Estimates, from a fitted model

# ML-estimated phonon thermal conductivity [W/(m K)]
ZnS0.4O0.6 is 18.9
Ca2Mg2P3 is 3.62
Ce0.85Co0.8Os3.2Sb12 is 1.67
Bi6PdRu is 0.80
AgHf5Sb2 is 3.57
Ge0.99Ti0.02S0.2Te0.8 is 1.11
VPdP0.85Re0.15 is 4.55
InCu0.5Ag0.5Te2 is 2.01
AsPS4 is 2.17
CuNb2Te4 is 1.99
Ag2Ga4S2Te5 is 1.17
FeGe6Pd is 2.38
Zn3As0.32P1.68 is 2.94
Al2SSe2 is 4.58
LiS6Sn3 is 1.92
La0.89Fe3.95Pt0.05Sb12.02 is 1.45